| formula | space group | case | theory | result |
|---|---|---|---|---|
| Sr2As2O7 | C2221 | at 300 K | ML-DFT (r2SCAN) | phonon thermal conductivity of the isotopically pure crystal 1.15 W m-1 K-1 |
| Zn₃CoFe₈O₁₆ | P4̄m2, no. 115 | T = 300 K | ML-r²SCAN+U | phonon thermal conductivity of the isotopically pure crystal 20.0 W m-1 K-1 |
| SrZr(BO₃)₂ | R3̄, no. 148 | - | ML-DFT (r2SCAN) | Tr(κ_L)/3 of the isotopically pure material at 300 K (BTE, r2SCAN functional) 4.7 W m-1 K-1 |
| CoOCl | R-3 | at 300 K | ML-DFT (r2SCAN) | phonon thermal conductivity of the isotopically pure crystal 17.5 W m-1 K-1 |
| K₂Zn₄Mn₂Si₄O₁₅ | Imm2, no. 44 | T = 300 K | ML-r²SCAN+U | phonon thermal conductivity of the isotopically pure crystal 1.64 W m-1 K-1 |
| MnTlCdPtF9 | Cmc21 | at 300 K | ML-r²SCAN+U | phonon thermal conductivity of the isotopically pure crystal 0.72 W m-1 K-1 |
| BaY₂O₄ (barium yttrium oxide) | Pnma, no. 62 | T = 300 K | ML-DFT (r2SCAN) | phonon thermal conductivity of the isotopically pure crystal 5.6 W m-1 K-1 |
| NaLuZn₆S₈ | R3̄m, no. 166 | temperature: 300 | ML-DFT (r2SCAN) | Tr(κ_L)/3 of the isotopically pure material at 300 K (BTE, r2SCAN functional) 7.0 W m-1 K-1 |
| MgNb₂S₄ | Pnnm, no. 58 | - | ML-DFT (r2SCAN) | Tr(κ_L)/3 of the isotopically pure material at 300 K (BTE, r2SCAN functional) 15.5 W m-1 K-1 |
| AgZn₂NdTe₄ | I4̄2m, no. 121 | - | ML-r²SCAN+rVV10 | Tr(κ_L)/3 of the isotopically pure material at 300 K (BTE, r2SCAN functional) 1.05 W m-1 K-1 |
| Na₂Sr₇O₈ | R3̄m, no. 166 | T = 300 K | ML-DFT (r2SCAN) | phonon thermal conductivity of the isotopically pure crystal 4.6 W m-1 K-1 |
| Ca₆TeSe₅ | C2/m, no. 12 | - | ML-r²SCAN+rVV10 | Tr(κ_L)/3 of the isotopically pure material at 300 K (BTE, r2SCAN functional) 8.7 W m-1 K-1 |
| LaPO4 | I41/amd | - | ML-DFT (r2SCAN) | Tr(κ_L)/3 of the isotopically pure material at 300 K (BTE, r2SCAN functional) 11.0 W m-1 K-1 |
| Al₆GeTe₇ | I4̄2d, no. 122 | - | ML-DFT (r2SCAN) | Tr(κ_L)/3 of the isotopically pure material at 300 K (BTE, r2SCAN functional) 7.8 W m-1 K-1 |
| Fr₄Li₂Cd₃As₄ | I4̄m2, no. 119 | - | ML-r²SCAN+rVV10 | Tr(κ_L)/3 of the isotopically pure material at 300 K (BTE, r2SCAN functional) 0.77 W m-1 K-1 |
| MgInAlF₆ | P312, no. 149 | T = 300 K | ML-DFT (r2SCAN) | phonon thermal conductivity of the isotopically pure crystal 1.42 W m-1 K-1 |